Machine-learning estimates for known or invented materials.

ML-DFT (r2SCAN) gives MgMn4 (space group P4/mmm) a unscreened plasma energy of free electrons of 3.42 eV.